Machine-learning estimates for possibly hypothetical materials (not simulated directly):

orthorhombic copper lanthanum gallium oxide CuLaGaO4 (#19) was studied in ML-r2SCAN, where its static dielectric constant ε_0 equals 16.5. α-silicon nitride-structured Si3N4(0001) covered by Ti(0001) was studied in ML-r2SCAN+rVV10 (remark: this method failed a lab check), where its work of separation W_sep equals 4.14 J/m2. Mg on Lu's site in Lu2WO6 (P212121) (in the growth that favours it most) was studied in ML-r2SCAN with HSE06 band edges (remark: further charges may be stable), where its defect formation enthalpy with the Fermi energy at midgap equals 0.65 eV. the cubic NbN(100)/hexagonal Si3N4(11-20) interface was studied in ML-r2SCAN+rVV10 (remark: this method failed a lab check), where its work of separation W_sep equals 2.49 J/m2. Within ML-r2SCAN+rVV10, trigonal iron gallium selenide Fe2Ga2Se5 (#164) is found to have a formation energy of -0.50 eV per atom. The (010) face of triclinic Y4Sc12Nb3GeS28 (#1) was studied in ML-RPBE, where its hydrogen adsorption energy calculated with the RPBE functional equals 0.00 eV. YPd6B4 (P-6m2) was studied in ML-r2SCAN, where its bulk modulus K equals 193 GPa. the tetragonal NbP(101)/orthorhombic TiSi(001) interface was studied in ML-r2SCAN+rVV10 (remark: this method failed a lab check), where its work of separation W_sep equals 2.89 J/m2. Within ML-r2SCAN+rVV10, Y10O10Te3SCl2 (R3m) is found to have a hole effective mass of 0.70 m0. tetragonal NiAs2O4 (#135) was studied in ML-r2SCAN, where its direction-averaged coefficient of linear thermal expansion (CLTE) at 300 K equals 9.2 ppm/°C. Within ML-r2SCAN+rVV10, the Se–Sb exchange defect in monoclinic Ba5Sb5Se2 (#12) (charge: 0) is found to have a ΔE for site exchange of a nearby atom pair of 1.10 eV. orthorhombic La5Ge3N9 (#41) was studied in ML-r2SCAN, where its m_e* equals 1.61 m0.